Calculated results with some random noise added

With approximate HSE06, we obtain for the complex formed by a F interstitial defect and Ga-site Fe in alpha-GaN (remark: Fe_Ga–F_i can rearrange into a lower defect; F_i can rearrange into a lower defect) a binding energy (positive if they attract) (between neutral defects) of 0.4 eV.
Calculations on the complex formed by a P vacancy and Ga-site Mg in zinc-blende GaP with approximate HSE06 (remark: v_P can rearrange into a lower defect) yield a binding energy (positive if they attract) (Mg_Ga(-1) + v_P(0) → Mg_Ga–v_P(-1)) of 0.85 eV.
With approximate HSE06, we obtain for the complex formed by a H interstitial defect and an O vacancy in theta-Al2O3 (remark: the atom fills the vacancy) a binding energy (positive if they attract) (Fermi level at mid-gap) of 2.11 eV.
With approximate HSE06, we obtain for the complex formed by In-site Mo and In-site Ga in c-In2O3 a binding energy (positive if they attract) (Fermi level at the host's own trapped hole's level) of 0.21 eV.
Calculations on the complex formed by O-site S and O-site S in wurtzite ZnO (space group P63mc, hexagonal) with approximate HSE06 yield a binding energy (positive if they attract) (Fermi level at mid-gap) of 0.17 eV.
With approximate HSE06, we obtain for the complex formed by Al-site Si and As-site O in zinc-blende AlAs (space group F-43m, cubic) a binding energy (positive if they attract) (O_As(+1) + Si_Al(+1) → O_As–Si_Al(+2)) of -0.78 eV.
With approximate HSE06, we obtain for the complex formed by a C substitutional and an As substitutional in diamond cubic Si (space group Fd-3m, cubic) a binding energy (positive if they attract) (As_Si(+1) + C_Si(0) → As_Si–C_Si(+1)) of -0.74 eV.
With approximate HSE06, we obtain for Mg on Si's site next to interstitial Na in alpha-quartz SiO2 (space group P3221) a binding energy (positive if they attract) (Mg_Si(-1) + Na_i(+1) → Mg_Si–Na_i(0)) of 1.56 eV.
Calculations on the complex formed by a B substitutional and an As substitutional in diamond-cubic Ge with approximate HSE06 yield a binding energy (positive if they attract) (between neutral defects) of 0.72 eV.
With approximate HSE06, we obtain for the complex formed by B-site Si and N-site S in cubic BN a binding energy (positive if they attract) (S_N(+1) + Si_B(0) → S_N–Si_B(+1)) of -0.41 eV.
With approximate HSE06, we obtain for the complex formed by a H interstitial defect and Si-site Mg in 4H-SiC a binding energy (positive if they attract) (Fermi level at the conduction band's bottom) of -0.32 eV.
With approximate HSE06, we obtain for the complex formed by an O vacancy and Hf-site Zr in monoclinic HfO2 a binding energy (positive if they attract) (Zr_Hf(0) + v_O(0) → Zr_Hf–v_O(0)) of 0.05 eV.